Machine-learning estimates for known or invented materials (not simulated directly):

ML-r2SCAN shifted to the HSE06 gap run on CuAl2AsSe2 (space group Cmc2_1) finished: long-wavelength birefringence = 0.064
ML-r²SCAN run on Ca5Ge3F (space group I4/mcm) finished: v_t = 3.17 km/s
ML-r2SCAN+rVV10 run on Ag2CdGeS4 (space group Pmn21) finished: maximum ω_LO(Γ) = 405 cm^-1
ML-r²SCAN run on Sr6Zn7Si9BiPd17 (space group P63/mmc) finished: second-order elastic constant C13 = 74 GPa
ML-r²SCAN run on SrCu3Ir4O12 (space group Im-3), neutral O vacancy, O-rich finished: formation energy before geometry optimization = 3.73 eV
ML-HSE06+D3 run on Pb2As2Te5 (space group P-3m1) finished: estimated smallest valence-to-conduction band separation at the same k-point = 0.65 eV
ML-r2SCAN+rVV10 run on KGaSe2 (space group I4/mcm) finished: max. phonon frequency = 284 cm^-1
ML-r2SCAN+U run on K2CoPuO6 (space group I4/mmm) finished: spacing between the uppermost valence band and the next one of like spin = 0.085 eV